Predictions of a model fitted to DFT

AlGaAs (56.25% Al)–AlAsSb (37.5% Sb) heterointerface, (110) orientation, at the in-plane lattice constant of GaSb | ML-HSE06 with spin–orbit coupling (remark: this method failed a lab check) | valence band step from AlAs0.625Sb0.375 to Al0.5625Ga0.4375As -0.01 eV
In0.625Al0.0625Ga0.3125As–GaPSb (25% Sb) heterointerface, (001) orientation, at the in-plane lattice constant of GaAs0.8125P0.1875 | ML-HSE06 with spin–orbit coupling (remark: this method failed a lab check) | valence band step from GaP0.75Sb0.25 to In0.625Al0.0625Ga0.3125As 0.16 eV
InAlAs (87.5% In)–In0.125Al0.875As0.25Sb0.75 heterointerface, (001) orientation, at the in-plane lattice constant of In0.875Al0.125As | ML-HSE06 with spin–orbit coupling (remark: this method failed a lab check) | valence band step from In0.125Al0.875As0.25Sb0.75 to In0.875Al0.125As -0.25 eV
InAlP (68.75% In)–InGaAs (37.5% In) heterointerface, (110) orientation, at the in-plane lattice constant of ZnS0.625Te0.375 | ML-HSE06 with spin–orbit coupling (remark: this method failed a lab check) | valence band step from In0.375Ga0.625As to In0.6875Al0.3125P -0.72 eV
GaSb/In0.375Al0.625As on GaSb(001) | ML-HSE06 with spin–orbit coupling (remark: this method failed a lab check) | valence band step from In0.375Al0.625As to GaSb 0.70 eV
InP–In0.25Al0.3125Ga0.4375Sb heterointerface, (001) orientation, at the in-plane lattice constant of GaSb | ML-HSE06 with spin–orbit coupling (remark: this method failed a lab check) | valence band step from In0.25Al0.3125Ga0.4375Sb to InP -0.80 eV
Al0.0625Ga0.9375As0.5625Sb0.4375–AlGaSb (68.75% Al) heterointerface, (001) orientation, at the in-plane lattice constant of GaSb | ML-HSE06 with spin–orbit coupling (remark: this method failed a lab check) | valence band step from Al0.6875Ga0.3125Sb to Al0.0625Ga0.9375As0.5625Sb0.4375 0.16 eV
ZnCdSe (43.75% Zn)–Al0.5625Ga0.4375As0.375Sb0.625 heterointerface, (001) orientation, at the in-plane lattice constant of InP | ML-HSE06 with spin–orbit coupling (remark: this method failed a lab check) | valence band step from Al0.5625Ga0.4375As0.375Sb0.625 to Zn0.4375Cd0.5625Se -1.21 eV
AlP–AlGaAs (31.25% Al) heterointerface, (110) orientation, at the in-plane lattice constant of GaAs | ML-HSE06 with spin–orbit coupling (remark: this method failed a lab check) | valence band step from Al0.3125Ga0.6875As to AlP -0.77 eV
In0.5625Ga0.4375As0.875P0.125–Hg0.6875Mg0.3125S0.375Se0.625 heterointerface, (001) orientation, at the in-plane lattice constant of InAs0.8125Sb0.1875 | ML-HSE06 with spin–orbit coupling (remark: this method failed a lab check) | valence band step from Hg0.6875Mg0.3125S0.375Se0.625 to In0.5625Ga0.4375As0.875P0.125 0.64 eV
InGaSb (12.5% In)–In0.25Al0.75As0.125Sb0.875 heterointerface, (001) orientation, at the in-plane lattice constant of InAs0.75Sb0.25 | ML-HSE06 with spin–orbit coupling (remark: this method failed a lab check) | valence band step from In0.25Al0.75As0.125Sb0.875 to In0.125Ga0.875Sb 0.40 eV
Si0.96875Ge0.03125/Si0.25Ge0.75 on Ge(001) | ML-HSE06 with spin–orbit coupling (remark: this method failed a lab check) | valence band step from Si0.25Ge0.75 to Si0.96875Ge0.03125 -0.34 eV
InAs–In0.875Ga0.125As0.25P0.75 heterointerface, (001) orientation, at the in-plane lattice constant of GaSb | ML-HSE06 with spin–orbit coupling (remark: this method failed a lab check) | valence band step from In0.875Ga0.125As0.25P0.75 to InAs 0.10 eV
In0.75Al0.25P0.8125Sb0.1875–In0.6875Al0.3125As0.25Sb0.75 heterointerface, (001) orientation, at the in-plane lattice constant of AlP0.3125Sb0.6875 | ML-HSE06 with spin–orbit coupling (remark: this method failed a lab check) | valence band step from In0.6875Al0.3125As0.25Sb0.75 to In0.75Al0.25P0.8125Sb0.1875 -0.82 eV
InAs/ZnSe on Ge(110) | ML-HSE06 with spin–orbit coupling (remark: this method failed a lab check) | valence band step from ZnSe to InAs 1.35 eV
ZnCdSe (37.5% Zn)–Al0.4375Ga0.5625As0.5Sb0.5 heterointerface, (001) orientation, at the in-plane lattice constant of InP | ML-HSE06 with spin–orbit coupling (remark: this method failed a lab check) | valence band step from Al0.4375Ga0.5625As0.5Sb0.5 to Zn0.375Cd0.625Se -1.08 eV